Estimated by a model fitted to DFT

At the ML-predicted HSE06 level, the nearest-neighbour configuration of an extra Cu atom between lattice sites and interstitial K in alpha-quartz SiO2 (P3221) (remark: shallow levels aren't counted) shows a ε(0/-2) − E_V of 7.54 eV.
At the estimated HSE06 level, As replacing a N atom next to a F atom at an interstitial site in alpha-GaN (remark: shallow levels aren't counted) shows a thermodynamic +2/+1 level above the valence band of 0.61 eV.
At the ML-HSE06 level, Be on Zr's site next to Zn on Zr's site in monoclinic ZrO2 (remark: shallow levels aren't counted) shows a transition level above valence band (0/-1) of 1.31 eV.
According to estimated HSE06, a complex of the Be vacancy and Fe at a site normally held by Be at nearest-neighbour separation in wurtzite BeO (remark: shallow levels aren't counted) has a thermodynamic charge transition level (-1/-2) from the valence band of 4.88 eV.
At the ML-estimated HSE06 level, O substituting for N with a single La atom replacing B as its nearest neighbour in bulk hexagonal BN (remark: shallow levels aren't counted) shows a transition level for +2/+1 relative to the VBM of 0.05 eV.
At the surrogate HSE06 level, N on C's site next to interstitial Ni in diamond (remark: shallow levels aren't counted) shows a transition level above valence band (+2/+1) of 0.36 eV.
At the ML-estimated HSE06 level, a complex of Mn at an interstitial site and Ag substituting for Ga at nearest-neighbour separation in β-Ga2O3 (remark: shallow levels aren't counted) shows a transition level above valence band (+2/+1) of 0.83 eV.
At the ML-predicted HSE06 level, the I_P substitutional defect next to B on the In sublattice in zinc-blende InP (remark: shallow levels aren't counted) shows an energy of the +2/0 transition above the valence band top of 1.13 eV.
At the ML-predicted HSE06 level, Sn replacing an Al atom paired with Y substituting for Al in α-Al2O3 (remark: shallow levels aren't counted) shows a transition level above valence band (+1/-1) of 5.73 eV.
According to ML-predicted HSE06, a nearest-neighbor pair of a manganese interstitial and lanthanum substituting for hafnium in polar orthorhombic HfO2 (remark: shallow levels aren't counted) has a transition level for +2/+1 relative to the VBM of 2.35 eV.
At the ML-HSE06 level, Hf on the Ga site beside Cu in place of one Ga atom in zinc-blende GaAs (remark: shallow levels aren't counted) shows a 0/-1 level relative to the VBM of 0.23 eV.
According to ML-HSE06, O substituting for Si next to a C_i interstitial in silicon (remark: shallow levels aren't counted) has a +1/0 level relative to the VBM of 0.26 eV.